# Output of a DFT surrogate for possibly hypothetical materials

We ran ML-r2SCAN+rVV10 on the orthorhombic HfSi2(021)/cubic Cu(100) interface, coincidence cell 2 (remark: this method failed a lab check) and found that its work of separation per unit area is 3.0 J/m².

We ran ML-r2SCAN+rVV10 on Fm-3m Co(100) on Pm-3m Po(100) (remark: this method failed a lab check) and found that its work of separation per unit area is 2.1 J/m².

We ran ML-r2SCAN+rVV10 on the hexagonal SrCuAs(0001)/hexagonal Pt2B(0001) interface (remark: this method failed a lab check) and found that its work of separation per unit area is 1.9 J/m².

We ran ML-r2SCAN+rVV10 on the orthorhombic Sb2Se3(100)/orthorhombic Au2O3(110) interface (remark: this method failed a lab check) and found that its work of separation per unit area is 1.9 J/m².